Predictions of a model fitted to DFT for materials that may not exist (not calculations):

Within ML-DFT-r2SCAN, Pr2Mn2NbVRu2 (space group Fmm2) is found to have a bulk modulus of 96 GPa.
Ga2Cu2Li4Rb4Se5S3 (space group P1) was studied in ML-DFT-r2SCAN, where its bulk modulus equals 30 GPa.
Within ML-DFT-r2SCAN, Ra3Ba3O8 (space group Pnma) is found to have a bulk modulus of 65 GPa.
Mn3Al3In5Ga2Te16 (space group P-1) was studied in ML-r2SCAN+rVV10, where its bulk modulus equals 26 GPa.
Within ML-r2SCAN+rVV10, ZrHf2GeO8 (space group I-42m) is found to have a bulk modulus of 232 GPa.
MgCoMn3O8 (space group R-3m) was studied in ML-r2SCAN+U, where its bulk modulus equals 118 GPa.
Co2Ga2ZnZr5 (space group P4/mmm) was studied in ML-DFT-r2SCAN, where its bulk modulus equals 120 GPa.
SnS3 (space group P21/m) was studied in ML-r2SCAN+D4, where its bulk modulus equals 23 GPa.